crystal	functional	remark	energy per unit area required to separate the layers [J m-2]
CaHI bilayer	ML-r2SCAN+rVV10	this method failed a lab check	0.229
TiNbSe₄ bilayer	ML-r2SCAN+rVV10	this method failed a lab check	0.356
Bi₂Te₃ bilayer	ML-r2SCAN+rVV10	this method failed a lab check	0.301
YTe₃ bilayer	ML-r2SCAN+rVV10	this method failed a lab check	0.380
CrOI bilayer	ML-r2SCAN+rVV10	this method failed a lab check	0.265
AsPS₄ bilayer	ML-r2SCAN+rVV10	this method failed a lab check	0.229
Cr₃S₄ bilayer	ML-r2SCAN+rVV10	this method failed a lab check	0.366
bilayer FeAsSe	ML-r2SCAN+rVV10	this method failed a lab check	0.437
Sb₃Se₄ bilayer	ML-r2SCAN+rVV10	this method failed a lab check	0.335
La₂PBr₂ bilayer	ML-r2SCAN+rVV10	this method failed a lab check	0.203
two-layer CdIn₂S₄ (bulk space group 186)	ML-r2SCAN+rVV10	this method failed a lab check	0.435
NbBiTe₄ bilayer	ML-r2SCAN+rVV10	this method failed a lab check	0.330
Ni₂MnTe₂ bilayer	ML-r2SCAN+rVV10	this method failed a lab check	0.404
V₅P₂Se₄ bilayer	ML-r2SCAN+rVV10	this method failed a lab check	0.377
HfNI bilayer	ML-r2SCAN+rVV10	this method failed a lab check	0.277